According to ML-r2SCAN, the neutral N vacancy in C36H26N8 in P-1 (N-rich limit) has a formation energy of 1.27 eV.

According to ML-r²SCAN+U, CoBa2Ge2O7 in R3m has a mean electron effective mass of 0.43 electron masses.

At the ML-r2SCAN level, Rb2CuVO4 in C2/c shows a shear modulus of 13.7 GPa.

According to ML-r2SCAN, Ag3Sn on amorphous Al2O3 (remark: a learned potential made the glass; this method failed a lab check) has an effective work function of 4.18 eV.

According to ML-r²SCAN+rVV10, I41/amd MoB(001) on Pnma NiSi(001) (remark: this method failed a lab check) has a work of separation of 3.47 J/m².

According to ML-r2SCAN, glassy SiTaOx (Si:Ta = 60:40) (remark: a learned potential made the glass) has a predicted gap with tail states of 4.08 eV.

At the ML-r²SCAN+rVV10 with HSE06 band edges level, the monolayer HfSe2/Mo (110) interface (remark: this method failed a lab check) shows an electron barrier of 0.22 eV.

At the ML-r²SCAN+rVV10 level, C2H7CeO8S in P-1 shows a mean electron effective mass of 48 electron masses.

According to ML-r2SCAN, NbB2 on GaP (001) has an interface energy of 1.14 J/m².

According to ML-r2SCAN, CoGa12Y5La3Sr3 in P-1 has a bulk modulus of 55 GPa.

At the ML-r2SCAN level, BiLa3O6 in Ia-3 shows a bulk modulus of 117 GPa.

According to ML-BEEF-vdW, on RPBE's structures, the (1 1 1) facet of Ir7Sc in Fm-3m has an adsorption energy of H by BEEF-vdW of -0.56 eV.

According to ML-r²SCAN+U, SnSrY2O6 in R3 (remark: without LO-TO splitting) has a highest zone-center phonon frequency of 627 cm⁻¹.

According to ML-r²SCAN+rVV10, the (5 1 -2) facet of AlGaS3 in Cm has an ionization potential of 6.54 eV.

At the ML-r2SCAN level, the (0 0 1) facet of Mo7B2 in C2/m shows a work function of 4.44 eV.

According to ML-r²SCAN with HSE06 band edges, Cu vacancy in Tm2Cd3Cu6Ge3S15 in Cmm2 (remark: further charges may be stable; 4f levels left out) has a transition level above valence band (0/-1) of 0.09 eV.

According to ML-HSE06, a Cu interstitial defect in AuGeAs in C2 (remark: further charges may be stable) has a transition level above valence band (+1/0) of 0.42 eV.

According to an ML model of a dielectric-dependent hybrid with spin–orbit coupling, the β-Al0.25In0.25Ga1.5O3–β-AlGaO3 heterointerface, strained to β-Al0.75Ga1.25O3 (001) (remark: this method failed a lab check) has an electron barrier from the first layer into the second of 1.00 eV.

According to ML-r2SCAN, a stack with a mixed oxide of aluminum (75%) and mercury (25%) between amorphous SiO2 and amorphous HfO2 (remark: a learned potential made the glass; this method failed a lab check; the HfO2 is largely crystalline) has a threshold shift of -0.336 V.

At the ML-r2SCAN level, NbIrGe in Cmcm shows a shear modulus of 94 GPa.

According to ML-HSE06, the (0 1 0) facet of Bi3Si2O8Cl in Pnma (from the bulk band edges) has an ionization potential of 7.81 eV.

According to ML-HSE06 with spin–orbit coupling, the In0.25Al0.75As0.6875Sb0.3125–In0.6875Ga0.3125As0.5625P0.4375 heterointerface, strained to InP (001) (remark: this method failed a lab check) has an electron barrier from the first layer into the second of -0.83 eV.

At the ML-r2SCAN level, CuGa in Pnma shows a plasma frequency of 7.22 eV.

According to ML-r²SCAN+rVV10, amorphous Zn59Si31Sc10 oxide (remark: a learned potential made the glass) has a Young's modulus of 87 GPa.

According to ML-HSE06, a-Si33.4Mg3.5Y1.5O39.4N22.2 (remark: a learned potential made the glass) has a predicted gap with tail states of 4.51 eV.

According to ML-HSE06 with spin–orbit coupling, the AlAs1−xPx (x = 0.0625)–AlxGa1−xAs (x = 0.125) heterointerface, strained to GaP (110) (remark: this method failed a lab check) has an electron barrier from the first layer into the second of 0.42 eV.

At the ML-r2SCAN level, Cs8ZrSi2TeSe9 in P-1 shows a static dielectric constant of 7.9.

According to ML-r²SCAN+rVV10, ordered ThAs0.5P0.5At in Pmc2_1 has a mean electron effective mass of 0.62 electron masses.

At the ML-r²SCAN+rVV10 level, ThSe (100) grown on RbLaO2 (10-14) (remark: this method failed a lab check) shows a work of separation of 0.76 J/m².

According to ML-HSE06, NiSiO3 in Pnma has a predicted band gap of 5.08 eV.

According to ML-r²SCAN and HSE06, CrBaSO6 in P-31c has a static dielectric constant of 12.9.

At the ML-r²SCAN+rVV10 level, Ga2NiCa in Cmcm shows a bulk modulus of 71 GPa.